Estimated by a model fitted to DFT

Task: estimate the surrogate hybrid DFT (HSE06) result for the silicon-antimony pair (Si_Ti–Sb_Ti) in anatase (TiO₂).
Answer: binding energy (positive if they attract) (Fermi level at the host's own trapped hole's level) 0.04 eV

Q: What does ML-predicted hybrid DFT (HSE06) give for the vacancy-arsenic pair (V_As–As_Ga) in ZB GaAs?
A: The binding energy (positive if they attract) (As_Ga(+1) + v_As(-1) → As_Ga–v_As(0)) is 1.47 eV.

Q: What does estimated hybrid DFT (HSE06) give for the cobalt-fluorine pair (Coᵢ–F_O) in monoclinic HfO₂?
A: The binding energy (positive if they attract) (F_O(+1) + Co_i(+1) → F_O–Co_i(+2)) is -0.14 eV.

Q: What does surrogate hybrid DFT (HSE06) give for W on Ga's site next to a vacancy of P in zinc-blende GaP (space group F-43m) (remark: shallow levels aren't counted)?
A: The transition level above valence band (0/-1) is 1.26 eV.

Q: What does ML-predicted hybrid DFT (HSE06) give for Te on N's site next to interstitial H in wurtzite AlN (space group P63mc)?
A: The binding energy (positive if they attract) (Te_N(+1) + H_i(-1) → Te_N–H_i(0)) is 1.07 eV.

Q: What does surrogate hybrid DFT (HSE06) give for the tin-rhenium pair (Sn_Ga–Re_Ga) in zinc blende GaSb (space group F-43m)?
A: The binding energy (positive if they attract) (between neutral defects) is 0.31 eV.

Q: What does ML-estimated hybrid DFT (HSE06) give for Hf on Si's site next to P on Si's site in β-Si3N4 (space group P63/m)?
A: The binding energy (positive if they attract) (Hf_Si(0) + P_Si(+1) → Hf_Si–P_Si(+1)) is 0.27 eV.

Q: What does surrogate hybrid DFT (HSE06) give for the carbon-beryllium pair (C_Si–Be_Si) in quartz (SiO₂) (space group P3₂21) (remark: shallow levels aren't counted)?
A: The transition level above valence band (0/-1) is 2.31 eV.

Q: What does ML-hybrid DFT (HSE06) give for the copper-carbon pair (Cuᵢ–C_Al) in α-Al₂O₃ (space group R-3c)?
A: The binding energy (positive if they attract) (C_Al(+1) + Cu_i(+2) → C_Al–Cu_i(+3)) is 0.57 eV.

Task: estimate the surrogate hybrid DFT (HSE06) result for the antimony-palladium pair (Sb_Si–Pd_Si) in diamond cubic Si (remark: shallow levels aren't counted).
Answer: transition level above valence band (0/-1) 1.01 eV

Q: What does ML-predicted hybrid DFT (HSE06) give for the nickel-silicon pair (Niᵢ–Si_Zr) in baddeleyite (ZrO₂) (remark: shallow levels aren't counted)?
A: The transition level below conduction band (+2/+1) is 3 eV.

Q: What does estimated hybrid DFT (HSE06) give for the lithium-hafnium pair (Li_Ga–Hf_Ga) in wurtzite GaN (remark: shallow levels aren't counted)?
A: The transition level below conduction band (0/-1) is 2.47 eV.

Task: estimate the surrogate hybrid DFT (HSE06) result for Li on Sc's site next to Y on Sc's site in cubic Sc2O3 (space group Ia-3) (remark: shallow levels aren't counted).
Answer: transition level above valence band (+1/0) 0.73 eV

Q: What does ML-predicted hybrid DFT (HSE06) give for the strontium-copper pair (Sr_La–Cu_Al) in rhombohedral perovskite LaAlO₃ (remark: shallow levels aren't counted)?
A: The transition level above valence band (+1/0) is 0.31 eV.

Q: What does ML-predicted hybrid DFT (HSE06) give for the lithium-gallium pair (Liᵢ–Ga_C) in cubic diamond (C)?
A: The binding energy (positive if they attract) (Ga_C(-1) + Li_i(+1) → Ga_C–Li_i(0)) is 1.9 eV.

Task: estimate the ML-predicted hybrid DFT (HSE06) result for K on Si's site next to Mg on Si's site in 4H-SiC (space group P63mc) (remark: shallow levels aren't counted).
Answer: transition level above valence band (+1/-1) 0.92 eV

Q: What does ML-predicted hybrid DFT (HSE06) give for the vacancy-vacancy pair (V_In–V_In) in cubic In₂O₃ (remark: shallow levels aren't counted)?
A: The transition level above valence band (+2/+1) is 0.59 eV.

Q: What does ML-hybrid DFT (HSE06) give for the tellurium-lutetium pair (Te_O–Lu_Ge) in α-quartz GeO₂?
A: The binding energy (positive if they attract) (Lu_Ge(+1) + Te_O(+2) → Lu_Ge–Te_O(+3)) is 3.68 eV.

Q: What does ML-estimated hybrid DFT (HSE06) give for the germanium-carbon pair (Ge_Ga–C_Ga) in monoclinic Ga₂O₃?
A: The binding energy (positive if they attract) (C_Ga(+1) + Ge_Ga(+1) → C_Ga–Ge_Ga(+2)) is -0.04 eV.

Task: estimate the ML-estimated hybrid DFT (HSE06) result for Biᵢ migration in rutile SnO₂ (space group P4₂/mnm) (5+ charge state).
Answer: migration barrier 1.71 eV

Task: estimate the estimated hybrid DFT (HSE06) result for the hydrogen-silver pair (Hᵢ–Ag_Mo) in 2H-MoS₂ (space group P6₃/mmc) (remark: shallow levels aren't counted).
Answer: transition level below conduction band (-1/-2) 0.4 eV

Q: What does surrogate DFT (r2SCAN) give for zinc-vacancy-assisted migration of zinc-site copper in zinc blende ZnSe (space group F-43m) (3- charge state)?
A: The migration barrier is 1.38 eV.

Task: estimate the ML-predicted DFT (r2SCAN) result for germanium-vacancy-assisted migration of germanium-site nickel in diamond-cubic Ge (space group Fd-3m) (neutral charge state).
Answer: migration barrier 1.05 eV

Task: estimate the estimated hybrid DFT (HSE06) result for C on O's site next to Sn on La's site in hexagonal La2O3 (space group P-3m1).
Answer: binding energy (positive if they attract) (C_O(-2) + Sn_La(-3) → C_O–Sn_La(-5)) -0.12 eV